This document contains no calculations or measurements, only machine-learned estimates of what each named method would give. Some random noise has been added.

For a system consisting of vanadium at an interstitial site complexed with a substitutional Nb dopant in diamond-cubic Ge (Fd-3m, #227), the estimated HSE06 binding energy (positive if they attract) (between neutral defects) is 1.7 eV.
The work of separation after relaxation that estimated r2SCAN+rVV10 assigns to Zn(0001) on C-terminated WC(0001) with 5.9 atoms/nm² of C where the two meet (remark: this method has passed no lab check, and failed one on pairs that react) is about 1.4 J m-2.
Within estimated r2SCAN+rVV10, the work of separation for the RuAl(110)/LaAlO3(10-14) stack with C at a coverage of 3/4 ML between the layers (remark: this method failed a lab check: a work of adhesion's change between two substrates) comes to 1.1 J m-2.
Estimated HSE06 puts the overall cluster binding energy (all species neutral, positive when more stable than the fully separated parts) for a monovacancy with three As and one Sb substituted in its first shell in Si-I at about 6.9 eV.
Within estimated r²SCAN, the segregation energy for the Te-on-Si substitution at an interface site in the Hf2Ga3/Si(110) stack (remark: an idealized interface) comes to -2.6 eV.
Note that the estimated r²SCAN segregation energy per dopant atom for the Zr5Ge3/Si(111) heterointerface hosting Al at a site normally held by Si (remark: an idealized interface) is -1.04 eV.
For Li(Si)-Cᵢ in zinc-blende Si₀.₅Ge₀.₅ (long-range-ordered alloy), the binding energy of the complex for neutral pair from neutral constituents (positive means attraction) expected from estimated HSE06 is 2.30 eV.
This section concerns the In(101)/HfN(001) stack with Cl at a dose of 1.3e15 cm^-2 between the layers (remark: not checked against measurements), whose relaxed interfacial work of separation in estimated r²SCAN is 0.97 J m-2.
We consider the Cu interstitial neighboring a substitutional Co atom in diamond cubic Si, for which the estimated HSE06 binding energy (positive if they attract) (between neutral defects) is 2.4 eV.
Density functional theory with estimated r2SCAN+rVV10 puts the relaxed work of separation (impurity left on the energetically preferred surface) for the interface between Pb(111) and NaCl(001) containing 10.5 atoms/nm² of Cl (remark: this method failed a lab check: a work of adhesion's change between two substrates) at 0.41 J m-2.
[estimated r²SCAN] The interface segregation energy (lowest-energy interface site minus semiconductor bulk site) for the Mg_Si substitutional defect placed at the Ta5Si3-on-SiGe(001) interface (remark: an idealized interface) is -1.86 eV.
Using estimated HSE06, we find that the E_b for neutral defects (energy cost of separating the pair) for a C interstitial defect adjacent to Ge substituting for W in 2H-WSe2 is 1.7 eV.
With exchange and correlation described by estimated r²SCAN, the relaxed work of separation (cost per unit area of detaching the film, with the impurity on the more favourable face) for Cr(110) deposited over a sheet density of 1.7e14 C atoms per cm² on NbN(001) (remark: not checked against measurements) is 2.7 J m-2.
